Surrogate-model predictions

Compound & Symmetry & System & Theory & Result \\
\hline
zinc-blende GaP & F-43m & Mn on Ga's site next to Sn on Ga's site & ML-estimated HSE06 & binding energy E$_{b}$ for neutral defects (positive means attraction) 2.05 eV \\
α-quartz SiO$_{2}$ & P3$_{2}$21 & Y$_{\mathrm{Si}}$–Se$_{\mathrm{O}}$ complex & ML-HSE06 & binding energy E$_{b}$ for neutral defects (positive means attraction) 2.18 eV \\
monoclinic Ga$_{2}$O$_{3}$ & - & Cu$_{\mathrm{i}}$–Fe$_{\mathrm{Ga}}$ complex & ML-predicted HSE06 & binding energy E$_{b}$ for neutral defects (positive means attraction) 1.22 eV \\
hexagonal La$_{2}$O$_{3}$ & - & N$_{\mathrm{i}}$–Zr$_{\mathrm{La}}$ complex & ML-HSE06 & binding energy E$_{b}$ for neutral defects (positive means attraction) 2.89 eV \\
hexagonal GeO$_{2}$ & - & I$_{\mathrm{O}}$–Al$_{\mathrm{Ge}}$ complex & estimated HSE06 & binding energy E$_{b}$ for Al$_{\mathrm{Ge}}^{×}$ + I$_{\mathrm{O}}^{•}$ → (Al$_{\mathrm{Ge}}$–I$_{\mathrm{O}}$)$^{•}$ (positive means attraction) 1.73 eV \\
monoclinic HfO2 & P21/c & Cd on Hf's site next to Ti on Hf's site & ML-HSE06 & binding energy E$_{b}$ for neutral defects (positive means attraction) 0.33 eV \\
BN & F$\bar{4}$3m & O$_{\mathrm{i}}$–Li$_{\mathrm{i}}$ complex & ML-estimated HSE06 & binding energy E$_{b}$ for Li$_{\mathrm{i}}^{•}$ + O$_{\mathrm{i}}^{×}$ → (Li$_{\mathrm{i}}$–O$_{\mathrm{i}}$)$^{•}$ (positive means attraction) 0.91 eV \\
bixbyite In2O3 & Ia-3 & Mo on In's site next to Sc on In's site & surrogate HSE06 & binding energy E$_{b}$ for neutral defects (positive means attraction) 0.05 eV \\
2H-MoS$_{2}$ & - & P$_{\mathrm{Mo}}$–Hf$_{\mathrm{Mo}}$ complex & ML-HSE06 & binding energy E$_{b}$ for Hf$_{\mathrm{Mo}}$′ + P$_{\mathrm{Mo}}$′ → (Hf$_{\mathrm{Mo}}$–P$_{\mathrm{Mo}}$)′′ (positive means attraction) 0.12 eV \\
GaN & - & O$_{\mathrm{i}}$–O$_{\mathrm{N}}$ complex & ML-HSE06 & binding energy E$_{b}$ for O$_{\mathrm{N}}^{•}$ + O$_{\mathrm{i}}$′′ → (O$_{\mathrm{N}}$–O$_{\mathrm{i}}$)′ (positive means attraction) 2.2 eV \\
GaAs & - & Nb$_{\mathrm{Ga}}$–N$_{\mathrm{As}}$ complex & ML-predicted HSE06 & binding energy E$_{b}$ for N$_{\mathrm{As}}^{×}$ + Nb$_{\mathrm{Ga}}^{••}$ → (N$_{\mathrm{As}}$–Nb$_{\mathrm{Ga}}$)$^{••}$ (positive means attraction) -0.09 eV \\
4H-SiC & P63mc & Sc on Si's site next to interstitial Fe & estimated HSE06 & binding energy E$_{b}$ for Sc$_{\mathrm{Si}}$′ + Fe$_{\mathrm{i}}^{•}$ → (Sc$_{\mathrm{Si}}$–Fe$_{\mathrm{i}}$)$^{×}$ (positive means attraction) 1 eV \\
CuAu-type InGaAs$_{2}$ & - & N$_{\mathrm{As}}$–C$_{\mathrm{In}}$ complex, alloy in an ordered configuration & surrogate HSE06 & binding energy E$_{b}$ for C$_{\mathrm{In}}^{•}$ + N$_{\mathrm{As}}^{×}$ + e⁻ → (C$_{\mathrm{In}}$–N$_{\mathrm{As}}$)$^{×}$ (positive means attraction) 0.12 eV \\
theta-Al$_{2}$O$_{3}$ & - & N$_{\mathrm{i}}$–Li$_{\mathrm{i}}$ complex & ML-HSE06 & binding energy E$_{b}$ for Li$_{\mathrm{i}}^{•}$ + N$_{\mathrm{i}}^{•}$ → (Li$_{\mathrm{i}}$–N$_{\mathrm{i}}$)$^{••}$ (positive means attraction) -0.39 eV \\
cubic CaF$_{2}$ & - & V$_{\mathrm{Ca}}$–B$_{\mathrm{Ca}}$ complex & estimated HSE06 & binding energy E$_{b}$ for B$_{\mathrm{Ca}}$′ + V$_{\mathrm{Ca}}$′′ → (B$_{\mathrm{Ca}}$–V$_{\mathrm{Ca}}$)′′′ (positive means attraction) -0.28 eV \\
diamond cubic Si & Fd-3m & Al on Si's site next to Pd on Si's site & ML-HSE06 & binding energy E$_{b}$ for Al$_{\mathrm{Si}}$′ + Pd$_{\mathrm{Si}}^{••}$ → (Al$_{\mathrm{Si}}$–Pd$_{\mathrm{Si}}$)$^{•}$ (positive means attraction) 1.25 eV \\